Surrogate-model predictions

Crystal & Theory & Remark & Work of separation (WoS) [J/m2] \\
\hline
P63/mmc Zr(10-11) on I4/m Ga2Te5(121) & ML-predicted r2SCAN+rVV10 & this method failed a lab check: work of separation & 2.94 \\
body-centered cubic Ta(100)/fluorite-type PtIn₂(111) & ML-predicted r2SCAN+rVV10 & - & 3.15 \\
orthorhombic NiGe(011)/hexagonal Co(101̄0) & ML-predicted r2SCAN+rVV10 & - & 2.89 \\
B1 NdTe(100)/B3 AlSb(100) & ML-predicted r2SCAN+rVV10 & this method failed a lab check: work of separation & 1.3 \\
WC-type ZrTe(101̄0)/monoclinic Ir₄Si₅(001) & ML-predicted r2SCAN+rVV10 & - & 1.09 \\
Fm-3m Th(100) on C2/m Y2Si2O7(110) & ML-predicted r2SCAN+rVV10 & this method failed a lab check: work of separation & 1.12 \\
orthorhombic Ta₅B₆(010)/tetragonal PdHg(101) & ML-predicted r2SCAN+rVV10 & - & 3.01 \\
Fm-3m Au(110) on Fm-3m VN(100) & ML-predicted r2SCAN+rVV10 & - & 1.46 \\